compound	symmetry	method	remark	result
a-K0.88Zn0.07Ti0.05O0.61	-	ML-r2SCAN+rVV10	a learned potential made the glass	density 3.20 g/cm³
Ru6ZnIn5 (010) surface	Cmmm, #65	an ML model of the study of adsorption in HSE06 (starting from r2SCAN's structures)	-	adsorption energy of H by HSE06 -0.69 eV
a-Hf0.38Ti0.35Al0.14Si0.13O1.93	-	ML-r2SCAN with HSE06's shift	a learned potential made the glass; this method failed a lab check	predicted Tauc gap 4.33 eV
Sc8Ta7Co2B6N7 (130) surface	Cmcm, #63	ML-r2SCAN	-	work function 3.65 eV
R-3c AlF3(10-14) on F-43m BAs(110)	-	ML-r2SCAN+rVV10	this method failed a lab check	work of separation 0.80 J/m²
Li2SiBe16	R3m, #160	ML-r2SCAN	-	energy of formation 0.01 eV per atom
ZnVSiO4	Imma	ML-r2SCANh	-	energy of formation -2.49 eV per atom
1L MoSSe (Se side down) in contact with Fe(100)	-	ML-r2SCAN+rVV10	-	unrelaxed work of separation 1.15 J/m²